These calculated values have been blurred a little, so none is exact

When Cd on the In site paired with the P vacancy in zinc-blende InP [F-43m] is calculated with approximate HSE06, the complex binding energy for total charge +2 is 1.22 eV.
We ran approximate HSE06 on a single F interstitial and the Si_Zr substitutional defect on neighbouring sites in m-ZrO2 (remark: Si_Zr–F_i can rearrange into a lower defect; F_i can rearrange into a lower defect) and found that its pair binding energy for a Fermi level at mid-gap is 1.07 eV.
We ran approximate HSE06 on the Zr-on-Hf substitution and one Ca atom in place of a host Hf atom side by side in monoclinic HfO2 [P21/c] (remark: the host may rearrange around Ca_Hf–Zr_Hf(0); the host may rearrange around Ca_Hf(0)) and found that its energy gain upon Ca_Hf(0) + Zr_Hf(0) → Ca_Hf–Zr_Hf(0) is 0.18 eV.
When As on Si's site next to Pt on Si's site in diamond cubic Si is calculated with approximate HSE06, the defect-pair binding energy for As_Si(+1) + Pt_Si(-1) → As_Si–Pt_Si(0) is 0.76 eV.
We ran approximate HSE06 on the first-neighbour pair formed by the C_Si substitutional defect and the F_C substitutional defect in 4H-SiC and found that its energy lowering upon pairing, C_Si(0) + F_C(-1) → C_Si–F_C(-1) is 2.35 eV.